{"formula": "amorphous LaInPOx (La:In:P = 52:27:21)", "xc": "ML-DFT-r2SCAN", "remark": "a learned potential made the glass", "dielectric constant κ (static)": 18.0}
{"formula": "RhSb/CdSe(000-1) Schottky junction", "xc": "ML-DFT-r2SCAN", "interface energy [J/m2]": 0.82}
{"formula": "TaS4", "sg": "P4/mcc", "case": "(100) surface", "xc": "ML-r²SCAN+rVV10", "E_vac − E_F [eV]": 5.43}
{"formula": "CaSeO3", "sg": "Pnma, No. 62", "xc": "ML-r²SCAN+rVV10", "remark": "without LO-TO splitting", "highest-frequency Γ mode without LO–TO splitting [1/cm]": 805}
{"formula": "YOF(0001) (R-3m) deposited on BiAlO3(11-20) (R3c)", "xc": "ML-r²SCAN+rVV10 with HSE06 band edges", "E_v(YOF) - E_v(BiAlO3) [eV]": -0.37}
{"formula": "RuBi3O6", "sg": "R-3, No. 148", "xc": "ML-DFT-r2SCAN", "ε_∞ (r2SCAN)": 8.4}
{"formula": "interface of β-Al1.5In0.25Ga0.25O3 with β-Al1.25In0.25Ga0.5O3, coherently strained to (010)-oriented β-Al1.25In0.5Ga0.25O3", "xc": "an ML model of a dielectric-dependent hybrid with spin–orbit coupling", "remark": "this method failed a lab check", "E_v(β-Al1.5In0.25Ga0.25O3) - E_v(β-Al1.25In0.25Ga0.5O3) [eV]": -0.06}
{"formula": "AlScNi", "sg": "C2/m, No. 12", "xc": "ML-DFT-r2SCAN", "plasma energy [eV]": 3.71}
{"formula": "CsKSn2Bi2", "sg": "P3m1", "case": "O on Sn's site, in the growth that favours it most", "xc": "ML-r²SCAN with HSE06 band edges", "remark": "further charges may be stable", "formation energy with the Fermi level at midgap [eV]": 1.89}
{"formula": "VH2/AlN(000-1) Schottky junction", "xc": "ML-r²SCAN with HSE06 band edges", "remark": "this method failed a lab check", "E_c − E_F at the interface [eV]": 2.70}
{"formula": "AlPSe4 (2L)", "xc": "ML-r²SCAN+rVV10", "remark": "this method failed a lab check", "separation energy per unit area [J/m2]": 0.225}
{"formula": "monolayer MoS2 on Hf(10-10)", "xc": "ML-r²SCAN+rVV10", "unrelaxed W_sep [J/m2]": 3.59}
{"formula": "Rb4Pu3H2BrO8", "sg": "P1", "case": "(001) surface, from the bulk band edges", "xc": "ML-DFT-HSE06", "valence band maximum below the vacuum level [eV]": 3.59}
{"formula": "Ga3Zn4AuY2", "sg": "P-4m2, No. 115", "xc": "ML-DFT-r2SCAN", "ΔE_f [eV per atom]": -0.51}
{"formula": "ZnAlAsS", "sg": "R3m", "case": "O on As's site", "xc": "an ML model of the study of a defect (r²SCAN, against HSE06's band edges, with one trapped carrier's self-interaction removed)", "remark": "further charges may be stable", "defect formation energy at mid-gap under the most favorable growth conditions [eV]": 2.20}
{"formula": "HgCaCsBr5", "sg": "C2/c, No. 15", "xc": "ML-r²SCAN+rVV10", "ΔE_f [eV per atom]": -1.58}
{"formula": "Ta(110)/rhenium trioxide-structured ReO3(110)", "xc": "ML-r²SCAN+rVV10", "remark": "this method failed a lab check", "interface separation energy [J/m2]": 4.11}
{"formula": "interface of InGaAs (In content 62.5%) with InP, coherently strained to (110)-oriented Al0.875Ga0.125Sb", "xc": "ML-HSE06 with spin–orbit coupling", "remark": "this method failed a lab check", "E_c(InP) - E_c(In0.625Ga0.375As) [eV]": 0.38}
{"formula": "NaYGeO4", "sg": "Amm2", "case": "(001) surface", "xc": "ML-RPBE", "DFT (RPBE) adsorption energy for O* [eV]": 3.17}
{"formula": "amorphous Sn-doped ZnO (24 cation % Sn)", "xc": "ML-r²SCAN+rVV10", "remark": "a learned potential made the glass", "formation energy relative to the pure elements [eV per atom]": -1.62}
{"formula": "CuZn(110)/orthorhombic perovskite-structured LaInO3(100)", "xc": "ML-r²SCAN+rVV10", "remark": "this method failed a lab check", "interface separation energy [J/m2]": 1.32}
{"formula": "amorphous Si–As–Te–Se (18 at.% Si, 32 at.% As, 10 at.% Te and 40 at.% Se)", "xc": "an ML model of a learned potential", "mass per unit volume [g/cm3]": 3.83}
{"formula": "CoScRbSe3", "sg": "Cmcm, No. 63", "xc": "ML-r²SCAN+rVV10", "average electron effective mass [m0]": 2.27}
{"formula": "Ru2CoSr3O9", "sg": "C2/m, No. 12", "xc": "ML-DFT-HSE06", "predicted band gap [eV]": 1.68}